Properties predicted by machine learning for real and hypothetical materials (not simulated directly).

We ran ML-r²SCAN on a learned potential's paths on Mg vacancy migration in orthorhombic MgCaO2 (space group Pmc21) (ion charge: 2, path: the easiest) and found that its migration barrier is 1.29 eV.

When O interstitial migration in cubic Ca3RuO (space group Pm-3m) (path: the easiest) is calculated with ML-r²SCAN+rVV10 on a learned potential's paths, the migration barrier is 0.97 eV.

We ran ML-r²SCAN on a learned potential's paths on Ga interstitial migration in tetragonal MgGa2 (space group I41/amd) (path: the easiest) and found that its migration barrier is 0.09 eV.

We ran ML-HSE06 on a learned potential's paths on N vacancy migration in triclinic Ba2CrN3 (space group P-1) (ion charge: -3, path: the easiest) and found that its migration barrier is 1.43 eV.

We ran ML-HSE06 on a learned potential's paths on Te migration by the interstitial mechanism in CsNaTe (space group P4/nmm) (path: the easiest) and found that its migration barrier is 0.37 eV.

When Ca migration by the interstitial mechanism in CaPd (space group Pm-3m) (path: the easiest) is calculated with ML-r²SCAN on a learned potential's paths, the migration barrier is 0.18 eV.

We ran ML-r²SCAN on a learned potential's paths on Zn vacancy migration in cubic Zn8BiAs7 (space group F-43m) (ion charge: 3, path: the easiest) and found that its migration barrier is 1.05 eV.

We ran ML-r²SCAN on a learned potential's paths on N vacancy migration in hexagonal Ta3Zn2N2 (space group P63/mmc) (path: the easiest) and found that its migration barrier is 2.74 eV.

When O vacancy migration in tetragonal Ag2CuO4 (space group P41) (ion charge: -2, path: the easiest) is calculated with ML-HSE06 on a learned potential's paths, the migration barrier is 0.96 eV.

We ran ML-r²SCAN on a learned potential's paths on Ni vacancy migration in tetragonal ScNi4P2 (space group P42/mnm) (path: the easiest) and found that its migration barrier is 1.15 eV.

We ran ML-r²SCAN+rVV10 on a learned potential's paths on In vacancy migration in cubic In4SbAs3 (space group P-43m) (ion charge: 3, path: the easiest) and found that its migration barrier is 1.44 eV.

When Cu migration by the interstitial mechanism in MnCu7 (space group Fm-3m) (path: the easiest) is calculated with ML-r²SCAN on a learned potential's paths, the migration barrier is 0.10 eV.

We ran ML-r²SCAN on a learned potential's paths on Al vacancy migration in cubic Al8As7P (space group F-43m) (ion charge: 3, path: the easiest) and found that its migration barrier is 1.98 eV.

We ran ML-r²SCAN on a learned potential's paths on O vacancy migration in tetragonal Co3SiIr2O9 (space group I4mm) (path: the easiest) and found that its migration barrier is 1.44 eV.

We ran ML-r²SCAN on a learned potential's paths on Pt interstitial migration in cubic Pt11Ir4 (space group Fm-3m) (path: the easiest) and found that its migration barrier is 0.86 eV.

When O migration by the vacancy mechanism in ZrNb3O8 (space group P-4m2) (path: the easiest) is calculated with ML-r²SCAN on a learned potential's paths, the migration barrier is 0.79 eV.

We ran ML-r²SCAN+rVV10 on a learned potential's paths on S migration by the interstitial mechanism in Ti4C2SbS (space group Cm) (path: the easiest) and found that its migration barrier is 0.89 eV.

We ran ML-HSE06 on a learned potential's paths on Se migration by the interstitial mechanism in Be2Cd2SeS3 (space group Pmma) (path: the easiest) and found that its migration barrier is 0.43 eV.

When Se interstitial migration in cubic HgZn7Se8 (space group F-43m) (path: the easiest) is calculated with ML-HSE06 on a learned potential's paths, the migration barrier is 0.35 eV.

We ran ML-r²SCAN on a learned potential's paths on Sr migration by the vacancy mechanism in SrCdS2 (space group P63mc) (charge: 1, path: the easiest) and found that its migration barrier is 0.91 eV.

When Cu vacancy migration in tetragonal YNi47Cu16 (space group I4/mmm) (path: the easiest) is calculated with ML-r²SCAN on a learned potential's paths, the migration barrier is 1.13 eV.

When N vacancy migration in orthorhombic CaN2 (calcium diazenide) (space group Imma) (path: the easiest) is calculated with ML-r²SCAN on a learned potential's paths, the migration barrier is 1.09 eV.

When Nb interstitial migration in Nb (niobium metal) (path: the easiest) is calculated with ML-r²SCAN on a learned potential's paths, the migration barrier is 0.01 eV.

When Te interstitial migration in cubic Hg7ZnTe8 (space group F-43m) (path: the easiest) is calculated with ML-HSE06 on a learned potential's paths, the migration barrier is 0.22 eV.